None of the values below was calculated or measured; each is a machine-learned estimate of what the named method would yield. Some random noise has been added.

If surrogate HSE06 is used for a defect pair in silicon with Au on the Si sublattice next to the Ag-on-Si substitution, the resulting binding energy (drop in energy from two distant neutral defects to one neutral pair) is about 0.9 eV.
The surrogate HSE06 result for the interstitial detachment energy (cost of moving the added interstitial far from the cluster, all species neutral) of the Cu interstitial trapped by a vacancy whose nearest neighbours include four Sn in germanium is 1.59 eV.
For a complex of Li occupying one Ge site and Ti at a site normally held by Ge at nearest-neighbour separation in germanium, the defect-pair binding energy (all species neutral, positive for attraction) at the surrogate HSE06 level of theory is 2.1 eV.
Estimated neutral-interstitial binding energy for an interstitial Al atom bound to the Te2V complex in silicon (surrogate HSE06): 3.2 eV.
What does surrogate HSE06 give for the binding energy (energy released when two neutral defects form a neutral pair) of interstitial Ni paired with Na on the Ge sublattice at nearest-neighbour distance in SiGe, ordered as zinc blende (the real alloy is random)? 2.5 eV.
The surrogate HSE06 data give the binding energy (energy released when two neutral defects form a neutral pair) for a defect pair in germanium with a single Cr interstitial next to a single N atom replacing Ge as 3.2 eV.
The surrogate HSE06 value of the pair dissociation energy (energy needed to split the neutral pair into isolated neutral defects) for one Ba atom in place of a host Ge atom directly beside one Fe atom in place of a host Ge atom in germanium is 1.7 eV.
For the defect binding energy (pair and separate parts all uncharged, positive means bound) for SiGe, ordered as zinc blende (the real alloy is random) with Mg occupying one Si site sitting right next to Sb on the Ge sublattice, the surrogate HSE06 value is 1.6 eV.
This section concerns substitutional Na on the Ge site adjacent to interstitial N in SiGe, ordered as zinc blende (the real alloy is random), whose neutral-state binding energy in surrogate HSE06 is 2.18 eV.
Surrogate HSE06 predicts the pair binding energy (energy of the isolated neutral defects minus that of the neutral pair) for Au occupying one Si site in the first coordination shell of the Na-on-Si substitution in SiGe (F-43m) to be 0.5 eV.
